Surrogate-model predictions

At the ML-predicted r2SCAN+rVV10 level, LaGaO$_{3}$(100) covered by CuZn(110) (remark: this method failed a lab check: a work of adhesion's change between two substrates) shows a work of separation (WoS) of 1.11 J/m².
At the ML-predicted r2SCAN+rVV10 level, NiSb(10$\bar{1}$1) on a CoGa$_{3}$(001) substrate shows a work of interfacial separation of 2.64 J/m².
According to ML-predicted r2SCAN+rVV10, CeO$_{2}$(110) on a BaPdS$_{2}$(110) substrate has a work of interfacial separation of 0.91 J/m².
At the ML-predicted r2SCAN+rVV10 level, Os(10$\bar{1}$0) on a SrZnO$_{2}$(001) substrate (remark: this method failed a lab check: work of separation) shows a work of interfacial separation of 1.99 J/m².